Formula & Symmetry & System & Method & Remark & Result \\
\hline
V3O6N & P31m & - & ML-r²SCAN+rVV10 & - & shear modulus of elasticity 35.6 GPa \\
Sr$_2$Au$_5$B$_4$ (strontium gold boride) & Fmmm, orthorhombic & (113) surface & ML-r²SCAN & - & workfunction 3.69 eV \\
VNi$_3$Pt intermetallic & Cm, monoclinic & neutral vacant vanadium site, at the V-rich extreme & ML-r²SCAN & - & E$_{form}$ 2.56 eV \\
Zr$_3$Ti$_2$Ge$_3$ (zirconium titanium germanide) & P6$_3$/mcm, hexagonal & - & ML-r²SCAN & - & direction-averaged coefficient of linear thermal expansion (CLTE) at 300 K 8.1 10⁻⁶/K \\
Cu$_3$Au(111) on LiF(001) & - & - & ML-r²SCAN+rVV10 & this method failed a lab check & ideal work of separation 0.37 J/m^2 \\
Sc2Si2O7 & Fd-3m & Co on Sc's site, in the growth that favours it most & ML-r²SCAN with HSE06 band edges & further charges may be stable & formation energy with the Fermi level at midgap 0.34 eV \\
Ga$_3$VO$_6$ (gallium vanadium oxide) & Ia$\bar{3}$, cubic & (111) surface, from the bulk band edges & ML-r²SCAN+U & - & VBM depth below vacuum 5.76 eV \\
ZrO$_2$ with a Ta$_3$Y overlayer & - & - & ML-r²SCAN & a learned potential made the glass; this method failed a lab check & gate electrode EWF 3.61 eV \\
Ag16 Ni1 S24 Se8 Sn8 Zn7 & Cm, monoclinic & - & ML-r²SCAN+rVV10 & - & shear modulus of elasticity 15.1 GPa \\
At1 Br1 F1 Nb1 O1 & C2, monoclinic & - & ML-r²SCAN+rVV10 & - & average electron effective mass 3.2 mₑ \\
AlGaSb (Al fraction 0.0625)/InAs$_{0.0625}$P$_{0.4375}$Sb$_{0.5}$, (001) orientation, at the in-plane lattice constant of GaSb & - & - & ML-HSE06 + spin-orbit coupling & this method failed a lab check & conduction band lineup (InAs$_{0.0625}$P$_{0.4375}$Sb$_{0.5}$ measured from Al$_{0.0625}$Ga$_{0.9375}$Sb) -0.45 eV \\
Zn$_{0.0625}$Mg$_{0.9375}$S$_{0.6875}$Se$_{0.3125}$/GaAs, (001) orientation, at the in-plane lattice constant of Al$_{0.4375}$Ga$_{0.5625}$As & - & - & ML-HSE06 + spin-orbit coupling & this method failed a lab check & conduction band lineup (GaAs measured from Zn$_{0.0625}$Mg$_{0.9375}$S$_{0.6875}$Se$_{0.3125}$) -0.44 eV \\
Li$_3$Mg$_2$TaO$_6$ (lithium magnesium tantalum oxide) & C2/m, monoclinic & - & ML-r²SCAN & - & lattice contribution to the thermal conductivity at 300 K (directional average, single isotope per element, r2SCAN + BTE) 4.0 W m-1 K-1 \\
Ta$_{2}$O$_{5}$–MgO–SiO$_{2}$ glass (41.8 mol% Ta$_{2}$O$_{5}$, 41.1 mol% MgO, 17 mol% SiO$_{2}$) & - & - & an ML model of a learned potential & - & mass density 5.81 g/cm³ \\
CaMo2C2 & Fddd & - & ML-r²SCAN & - & Drude plasma frequency 2.73 eV \\
Ag4 Ba1 Ge2 La2 S6 Se2 & P2$_1$/m, monoclinic & temperature: 300 K & ML-r²SCAN+rVV10 & - & phonon thermal conductivity of the isotopically pure crystal 0.59 W m-1 K-1 \\